Calculated results with some random noise added

θ-Al2O3, F in place of one O atom paired with a F atom occupying an O site
functional: approximate HSE06
binding energy, neutral complex from neutral partners: 1.59 eV

o-HfO2 (Pca21), Sr_Hf substitutional defect in the first coordination shell of the H_i defect
functional: approximate HSE06
remark: the host may rearrange around Sr_Hf–H_i(+1)
+1/-1 level, VBM-referenced: 0.84 eV

rutile TiO2, Ti-site Sn with an adjacent Ti vacancy, q = -4
functional: approximate r2SCAN
migration barrier (along [0 0 1]): 2.38 eV

Si2N2O, He_int, q = 0, orthorhombic
functional: approximate r2SCAN
migration barrier (along [0 0 1]): 0.26 eV

α-quartz SiO2, As on the Si sublattice paired with S occupying one O site at nearest-neighbour distance
functional: approximate HSE06
0/-1 level, VBM-referenced: 4.42 eV

wurtzite AlN, extra H atom between lattice sites and the Zn_Al substitutional defect side by side
functional: approximate HSE06
stabilization energy of the pair in Zn_Al(-1) + H_i(-1) → Zn_Al–H_i(-2): -0.32 eV

Ag, Mo_Ag-V_Ag pair, fcc
functional: approximate r2SCAN
long-range migration barrier (in all three dimensions): 1.04 eV

4H-SiC, nearest-neighbor pair of an extra, interstitial O atom and P replacing a Si atom
functional: approximate HSE06
complex binding energy with E_F at the valence band's top: -0.05 eV

zinc-blende ZnTe, Ru atom at an interstitial site [0], unpaired electrons: 2
functional: approximate HSE06
remark: The search reached its limit of time before it had tried every likely hop, so a lower path is likelier than usual
activation energy for migration (in all three dimensions): 0.84 eV

wurtzite GaN, nearest-neighbour configuration of the N monovacancy and a single Zn atom replacing Ga
functional: approximate HSE06
pair binding energy for a Fermi level at the conduction band's bottom: 0.86 eV

silicon, nearest-neighbour configuration of Zn occupying one Si site and the Ni_i defect
functional: approximate HSE06
remark: at or just beyond a band edge in HSE06
+1/0 thermodynamic level (from VBM): 0.25 eV

hexagonal La2O3, nearest-neighbor pair of Hf in place of one La atom and F replacing an O atom
functional: approximate HSE06
binding energy (attraction positive) for F_O(-1) + Hf_La(-1) → F_O–Hf_La(-2): 0.29 eV

monoclinic ZrO2, nearest-neighbour configuration of the Hf_Zr substitutional defect and Nb substituting for Zr
functional: approximate HSE06
transition level above valence band (0/-1): 4.48 eV

zinc-blende GaP (F-43m), S at a P site next to substitutional Te on the P sublattice
functional: approximate HSE06
binding energy evaluated at the valence band's top: -0.37 eV

zircon-type ZrSiO4, fluorine in place of one oxygen atom paired with a fluorine atom occupying an oxygen site
functional: approximate HSE06
remark: F_O–F_O(0) has rearranged away from the named sites; the host may rearrange around F_O–F_O(0); the host may rearrange around F_O–F_O(-1)
depth of the 0/-1 level below the CBM: 0.52 eV

quartz-type GeO2, S on the O site
functional: approximate HSE06
remark: the host may rearrange around S_O(+2)
E(+2/+1) − E_VBM: 1 eV

C, interstitially diffusing F, q = +1, diamond-cubic
functional: approximate HSE06
remark: The program warned of excitonic_instability at the lowest form or on the highest hop, so an electronic state may not be the lowest; At the highest saddle the closed shell isn't the lowest electronic state; If the spin changes on the way, to 2 unpaired electrons, the barrier in HSE06 could be as low as 4.49 eV
rate-limiting migration barrier (in all three dimensions): 4.9 eV

wurtzite ZnO (P63mc), F_O-Si_Zn complex
functional: approximate HSE06
binding energy (Fermi level at the valence band's top): -1.23 eV

HfZrO4 (Pc), Al substituting for Zr immediately neighbouring substitutional W on the Hf site, an ordered alloy
functional: approximate HSE06
distance of the -1/-2 level below the conduction band: 0.55 eV

rhombohedral perovskite LaAlO3, N_O-H_i pair
functional: approximate HSE06
fixed-charge binding energy for N_O(-1) + H_i(+1) → N_O–H_i(0): 1.61 eV

Ga2O3 (C2/m), vacancy-mediated boron diffusion, β-phase, on Ga's site, paired with a vacancy of Ga, charge -3
functional: approximate r2SCAN
energy barrier for diffusion (excluding formation) (along [0 1 0]): 1.76 eV

rock-salt MgO, nearest-neighbour pair of Sc substituting for Mg and a single B atom replacing Mg
functional: approximate HSE06
binding energy, neutral complex from neutral partners: 1.54 eV

bixbyite In2O3, complex of a Mo atom occupying an In site and a N atom occupying an O site
functional: approximate HSE06
remark: the host may rearrange around Mo_In–N_O(+4)
position of the +4/+2 level above the VBM: 0.36 eV

tetragonal rutile SnO2, 1NN complex of the N-on-O substitution with Zn on the Sn sublattice
functional: approximate HSE06
binding energy at E_F = mid-gap: 3.12 eV